Estimates, from a fitted model

# ML-estimated lattice constant a [nm]; ML-estimated highest zone-centre phonon frequency [cm⁻¹]; ML-estimated total thermal conductivity [W/(m K)]; ML-estimated bulk modulus [gigapascals]; ML-estimated mean atomic volume [Å³]
hexagonal CsCr0.9Fe0.1F4 (P-62m) | 0.972 600 1.3 33.0 17.38
hexagonal MoS8Ag6Se (P63mc) | 0.923 470 0.40 36.5 22.3
hexagonal Zr5CaSn3 (P63/mcm) | 0.873 270 6.1 92 23.1
hexagonal WNb4Se8 (P63/mmc) | 0.5377 320 2.4 77 20.3
hexagonal TbBeGa (P63/mmc) | 0.4107 430 19 82 18.35
cubic La3GdI3 (I4132) | 1.158 150 0.9 33.9 36.2
tetragonal Ca2PbSTe4 (P4/mmm) | 0.5079 260 2.2 35.1 30.4
rhombohedral InH3(CS2)3 (R3m) | 1.309 2800 1.7 10.9 18.83
Fd-3m Co3MnP8O16 | 1.048 1100 3.7 64 13.29
Pm-3m Mn3IrSe | 0.4263 290 5.7 108 15.19
tetragonal BePb3 (I-42m) | 0.649 290 17 44.2 25.5
tetragonal Al3V0.9Fe0.1 (I4/mmm) | 0.4079 400 7.1 120 14.70
tetragonal Sb2CdF12 (P-4m2) | 0.641 690 1.8 24.7 14.27
tetragonal Na2BiSb6 (P42/mnm) | 0.742 180 4.9 28.7 30.5
tetragonal SmAl8Co4 (I4/mmm) | 0.913 420 21 119 14.77
hexagonal LuAgGa (P63/mmc) | 0.663 200 22 91 19.73
tetragonal BaGd0.7Y0.3Fe2O5 (P4/nmm) | 0.3947 660 2.7 129 13.04
cubic Ca6SiS8 (Fm-3m) | 1.056 460 2.3 58 22.9
tetragonal CeLiSb2 (P4/nmm) | 0.4374 270 3.5 51 25.7
cubic SrCrCoO4 (Fd-3m) | 0.682 750 2.7 111 12.51
hexagonal Ti0.9Al0.1 (P63/mmc) | 0.726 300 8 103 17.30
hexagonal Na1.35Eu4.65GaAs4 (P63mc) | 0.884 230 1.2 43.3 27.3
P-31m Ag3Co(SrN)6 | 0.685 760 1.8 66 19.76
cubic Ca4Te3O (F-43m) | 0.661 340 2.5 47.1 27.6
hexagonal RhPtGe (P-62m) | 0.5795 270 5.6 214 14.44
cubic Mn0.55Cu0.45Pt3 (Pm-3m) | 0.4065 220 37 231 14.62
P-3c1 Pr0.1Y0.9H2.9 | 0.683 1600 4.6 76 10.00
rhombohedral CuRh0.96Mn0.04O2 (R-3m) | 0.3131 690 10 179 11.67
cubic Ru3InB (Pm-3m) | 0.4365 600 19 216 13.46
rhombohedral Cs2MnNiCl6 (R-3m) | 0.835 310 0.9 23.8 26.8
cubic TiFeZnAl (F-43m) | 0.6287 340 15 134 13.80
cubic CeAl4V (F-43m) | 0.830 380 3.4 99 18.30